Machine-learning estimates, not calculations

| compound | functional | remark | ideal work of separation (W_sep) [J/m2] |
|---|---|---|---|
| TbHg (110) [Pm-3m]/CuBSe2 (103) [I-42d] | surrogate r²SCAN+rVV10 | this method failed a lab check: work of separation | 1.9 |
| LiTl (111) [Pm-3m]/Mo5Ge3 (110) [I4/mcm] | surrogate r²SCAN+rVV10 | - | 1.97 |